Ba2SrB2S6 in C2/m, #12 was studied in ML-r2SCAN+rVV10, where its V/N equals 25.3 Å³ per atom.
Within ML-r²SCAN, Mn2Pd6Pt in P4/mmm, #123 is found to have an imaginary part of the interband dielectric function at 2 eV of 19.6.